Estimates for ideal, clean interfaces

We ran estimated r2SCAN+rVV10 on tetragonal CoPt(101)/cubic KBr(110) (remark: this method failed a lab check: work of separation) and found that its ideal work of separation is 0.54 J/m2. We ran estimated r2SCAN+rVV10 on Rh(001) on PdSi(111) (MnP structure) (remark: this method has passed no lab check, and failed one on pairs that react) and found that its ideal work of separation is 4.41 J/m2. We ran estimated r2SCAN+rVV10 on Ce(111) on Sn-ended Zr2SnC(0001) (211 MAX structure) (remark: this method has passed no lab check, and failed one on pairs that react) and found that its ideal work of separation is 2.8 J/m2. When I4/mmm TiGa3(101) on Cmcm Fe3Al2Si4(001) is calculated with estimated r2SCAN+rVV10, the ideal work of separation is 3.2 J/m2. When CuPd(110) in contact with Al2O3(100) (β-gallia structure) is calculated with estimated r2SCAN+rVV10 (remark: this method failed a lab check: a work of adhesion's change between two substrates), the ideal work of separation is 0.78 J/m2. When I4/m Nb5Te4(110) on R-3m LiPb(01-12) is calculated with estimated r2SCAN+rVV10, the ideal work of separation is 0.59 J/m2. We ran estimated r2SCAN+rVV10 on hexagonal Os(10-10)/hexagonal Mg(0001) and found that its ideal work of separation is 3.55 J/m2. When cubic Cs(100)/cubic LaMg(100) is calculated with estimated r2SCAN+rVV10, the ideal work of separation is 0.42 J/m2.